# Properties predicted by machine learning for real and hypothetical materials

Re/Si(111)
functional: ML-r2SCAN meta-GGA
interface energy: 0.9 J/m²